{"formula": "Mo₀.₅₂Ni₀.₂Nb₀.₁₇Zr₀.₁₁ metallic glass", "xc": "ML-r²SCAN", "remark": "a learned potential made the glass", "ΔE_f [eV per atom]": 0.1}
{"formula": "a-Si₀.₃₉Zr₀.₃₉Al₀.₂₂Ox", "xc": "ML-r2SCAN+rVV10", "remark": "a learned potential made the glass", "ΔE_f [eV per atom]": -3.3}
{"formula": "amorphous Nb67B33 at 1.981 g/cm³", "xc": "ML-r2SCAN+rVV10", "remark": "a learned potential made the glass", "ΔE_f [eV per atom]": -0.1}
{"formula": "a-Se₀.₅₃Te₀.₂₂In₀.₁₄Ga₀.₁₁", "xc": "ML-r2SCAN+rVV10", "remark": "a learned potential made the glass", "ΔE_f [eV per atom]": -0.3}